ML estimates for real and hypothetical materials

| Compound | Method | Remark | Schottky barrier height for electrons [eV] |
|---|---|---|---|
| TiS2/1L SnS2 junction | ML-r2SCAN+rVV10 with HSE06 band edges | this method failed a lab check | 0.89 |
| AuIn2 (111)/1L PtSe2 junction | ML-r2SCAN+rVV10 with HSE06 band edges | this method failed a lab check | 0.75 |
| monolayer PtSe2 on Ag(111) | ML-r2SCAN+rVV10 with HSE06 band edges | this method failed a lab check | 0.73 |
| monolayer SnS on Pd(110) | ML-r2SCAN+rVV10 with HSE06 band edges | this method failed a lab check | 0.95 |
| graphite/1L α-In2Se3 (tetrahedral In down) junction | ML-r2SCAN+rVV10 with HSE06 band edges | this method failed a lab check | 0.54 |
| Ti3C2Cl2/1L PdSe2 junction | ML-r2SCAN+rVV10 with HSE06 band edges | this method failed a lab check | 0.92 |
| Sc (10-10)/1L MoSSe (S side down) junction | ML-r2SCAN+rVV10 with HSE06 band edges | this method failed a lab check | 0.90 |
| monolayer GeS on Sn(100) | ML-r2SCAN+rVV10 with HSE06 band edges | this method failed a lab check | 1.02 |
| NbS2/1L α-In2Se3 (octahedral In down) junction | ML-r2SCAN+rVV10 with HSE06 band edges | this method failed a lab check | 0.71 |
| TiC (100)/1L WSi2N4 junction | ML-r2SCAN+rVV10 with HSE06 band edges | this method failed a lab check | 1.39 |
| Mo (111)/1L Bi2Se3 junction | ML-r2SCAN+rVV10 with HSE06 band edges | this method failed a lab check | -0.56 |
| monolayer MoSi2N4 on AuIn2(111) | ML-r2SCAN+rVV10 with HSE06 band edges | this method failed a lab check | 0.26 |
| In (101)/1L MoSSe (S side down) junction | ML-r2SCAN+rVV10 with HSE06 band edges | this method failed a lab check | 0.18 |
| monolayer MoSSe (S side down) on RhTe2 | ML-r2SCAN+rVV10 with HSE06 band edges | this method failed a lab check | 0.59 |
| RhTe2/1L PtSe2 junction | ML-r2SCAN+rVV10 with HSE06 band edges | this method failed a lab check | 0.83 |
| TaC (100)/1L SnSe2 junction | ML-r2SCAN+rVV10 with HSE06 band edges | this method failed a lab check | 0.02 |
| Ga (010)/1L antimonene junction | ML-r2SCAN+rVV10 with HSE06 band edges | this method failed a lab check | 0.78 |
| RuAl (110)/1L PtSe2 junction | ML-r2SCAN+rVV10 with HSE06 band edges | this method failed a lab check | 1.11 |
| monolayer α-In2Se3 (tetrahedral In down) on Re(10-10) | ML-r2SCAN+rVV10 with HSE06 band edges | this method failed a lab check | 0.29 |
| monolayer MoS2 on NiSi2(111) | ML-r2SCAN+rVV10 with HSE06 band edges | this method failed a lab check | 0.50 |
| Pd (111)/1L h-BN junction | ML-r2SCAN+rVV10 with HSE06 band edges | this method failed a lab check | 3.26 |
| Tl (10-10)/1L SnS junction | ML-r2SCAN+rVV10 with HSE06 band edges | this method failed a lab check | 0.66 |
| Nb2CS2/1L WSSe (Se side down) junction | ML-r2SCAN+rVV10 with HSE06 band edges | this method failed a lab check | 1.97 |
| TiSe2/1L PbI2 junction | ML-r2SCAN+rVV10 with HSE06 band edges | this method failed a lab check | 1.26 |